Predictions of a model fitted to DFT for known or invented materials:

We ran ML-r²SCAN on Sc₁₂PdIn₃ in P4/mmm and found that its plasma frequency is 1.97 eV.
When Sr₂AgZn in P2₁/m is calculated with ML-r²SCAN, the plasma frequency is 3.82 eV.
When ZrPdSn in Pnma is calculated with ML-r²SCAN, the plasma frequency is 1.25 eV.
When SrAg₈Te₆ in P6/mmm is calculated with ML-r2SCAN+rVV10, the plasma frequency is 2.12 eV.
We ran ML-r²SCAN on Tb₅Zr₂Ta₅Al₄Ga₄ in C2/m and found that its plasma frequency is 2.19 eV.
When SiRh in Cmcm is calculated with ML-r²SCAN, the plasma frequency is 3.91 eV.
We ran ML-r²SCAN on ZnGaNi₄W₂ in Pmmm and found that its plasma frequency is 4.86 eV.
We ran ML-r²SCAN on Y2Ni3Si5 in Cmc21 and found that its plasma frequency is 3.01 eV.
When Y₃PdAl₃ in P4₂/nnm is calculated with ML-r²SCAN, the plasma frequency is 2.40 eV.
When La5Sn13 in Immm is calculated with ML-r²SCAN, the plasma frequency is 3.41 eV.
We ran ML-r²SCAN on Y3ZnN in Pm-3m and found that its plasma frequency is 1.30 eV.
We ran ML-r²SCAN on Mg₄NiPd₂ in I4/mmm and found that its plasma frequency is 5.71 eV.
We ran ML-r²SCAN on AlMo in P3₁12 and found that its plasma frequency is 3.22 eV.
We ran ML-r²SCAN on NaEuVO₄ in Cmcm and found that its plasma frequency is 0.27 eV.
When Ir₄CoRh₃ in I4/mmm is calculated with ML-r²SCAN, the plasma frequency is 5.36 eV.
We ran ML-r²SCAN on Ta₅W₂ in I4/mmm and found that its plasma frequency is 6.87 eV.